These calculated values have been blurred a little, so none is exact

compound & symmetry & system & method & remark & result \\
\hline
4H-SiC & - & 1NN complex of a single N interstitial with P substituting for Si & approximate HSE06 & N_i can rearrange into a lower defect & binding energy of the +1 complex 0.6 eV \\
wurtzite AlN & - & empty N lattice site and Li on the Al sublattice side by side & approximate HSE06 & - & association energy for Li_Al(-2) + v_N(0) → Li_Al–v_N(-2) 1.06 eV \\
monoclinic HfO2 & P21/c & Y in place of one Hf atom next to a Cu interstitial & approximate HSE06 & - & binding energy of the neutral pair 5.17 eV \\
wurtzite GaN & P63mc & As on the N sublattice with one Fe atom in place of a host Ga atom as its nearest neighbour & approximate HSE06 & - & binding energy of the neutral pair -0.09 eV \\
HfZrO4 & Pc & Sc_Hf-H_i pair, an ordered alloy & approximate HSE06 & - & binding energy (Fermi level at mid-gap) 0.63 eV \\
InGaZnO4 & P2/m & Al replacing a Zn atom paired with F in place of one O atom, an ordered alloy & approximate HSE06 & - & complex binding energy, Al_Zn(+1) + F_O(+1) → Al_Zn–F_O(+2) -0.3 eV \\
wurtzite ZnO & - & substitutional In on the Zn site with one Cu atom in place of a host Zn atom as its nearest neighbour & approximate HSE06 & - & equilibrium binding energy at the valence band's top -0.12 eV \\
diamond cubic Si & - & Ga-on-Si substitution in the first coordination shell of S substituting for Si & approximate HSE06 & - & fixed-charge binding energy for Ga_Si(-1) + S_Si(+2) → Ga_Si–S_Si(+1) 1.77 eV \\
zinc-blende GaSb & - & Si-on-Sb substitution adjacent to the Si_Sb substitutional defect & approximate HSE06 & - & pair binding energy (Si_Sb(-1) + Si_Sb(-1) → Si_Sb–Si_Sb(-2)) 0.22 eV \\
β-Ga2O3 & - & F_O substitutional defect paired with the Mg-on-Ga substitution at nearest-neighbour distance & approximate HSE06 & - & binding energy, neutral complex from neutral partners 3.76 eV \\
α-Al2O3 & - & nearest-neighbor pair of a Zn_Al substitution and Mg replacing an Al atom & approximate HSE06 & - & binding energy for Mg_Al(-1) + Zn_Al(0) → Mg_Al–Zn_Al(-1) 0.14 eV \\
α-quartz SiO2 & P3221 & C on Si's site next to Mg on Si's site & approximate HSE06 & C_Si–Mg_Si can rearrange into a lower defect & binding energy of the complex formed via C_Si(0) + Mg_Si(-2) → C_Si–Mg_Si(-2) 1 eV \\
zinc-blende GaAs & - & one Te atom in place of a host As atom paired with Si on the As sublattice at nearest-neighbour distance & approximate HSE06 & - & binding energy (positive if they attract) (between neutral defects) 2.09 eV \\
monoclinic ZrO2 & - & Sr on Zr's site next to interstitial H & approximate HSE06 & - & binding energy (attraction positive) for Sr_Zr(-2) + H_i(-1) → Sr_Zr–H_i(-3) -0.35 eV \\
bixbyite In2O3 & - & Ga_In substitution paired with nitrogen substituting for oxygen & approximate HSE06 & the host may rearrange around Ga_In–N_O(+4) & reaction energy gain for Ga_In(0) + N_O(+4) → Ga_In–N_O(+4) 0.8 eV \\
bulk 2H-MoS2 & - & nearest-neighbour pair of substitutional P on the S site and Ta on the Mo sublattice & approximate HSE06 & - & association energy for P_S(-1) + Ta_Mo(-1) → P_S–Ta_Mo(-2) -0.71 eV \\
germanium & - & Ge vacancy beside a Si_Ge substitution & approximate HSE06 & - & binding energy (positive if they attract) (between neutral defects) -0.35 eV \\
hexagonal La2O3 & - & N_O-Si_La pair & approximate HSE06 & N_O–Si_La(+5) may not be converged; N_O(+4) may not be converged & complex binding energy, N_O(+4) + Si_La(+1) → N_O–Si_La(+5) 0.77 eV \\